Output of a DFT surrogate for materials that may not exist

[ML-r2SCAN+rVV10] triclinic Ag2HgSiOSe3 (space group P-1): hole effective mass mh* = 0.96 m_e
[ML-DFT-r2SCAN] trigonal La24GeTe7Ru8 (space group P31m): formation energy per atom = -0.85 eV/atom
[ML-r2SCAN+rVV10] P-3m1 MgI2(0001) on Amm2 BaTiO3(100) (remark: this method failed a lab check): work of interfacial separation = 0.30 J m⁻²
[ML-DFT-r2SCAN] orthorhombic Ca2ScGaS5 (space group Cmc21), temperature: 300: average lattice thermal conductivity κL at 300 K without isotope scattering (Boltzmann transport equation, r2SCAN) = 2.07 W/m·K
[ML-DFT-r2SCAN] rhombohedral Ca4RuGaTe2 (space group R3m): formation energy per atom = -0.93 eV/atom
[ML-DD-RSH-CAM] rhombohedral ZnCa2O3 (space group R-3m), Zn_Ca defect (remark: further charges may be stable): E(+1/0) - E_VBM = 1.55 eV
[ML-DFT-r2SCAN] orthorhombic La6Zn2GaSi6Ge3 (space group Pmm2): room-temperature resistivity = 50 uOhm cm
[ML-r2SCAN+rVV10] a-Al0.37Si0.35Hf0.28O0.526N0.859 (remark: a learned potential made the glass): material density = 5.35 g/cm3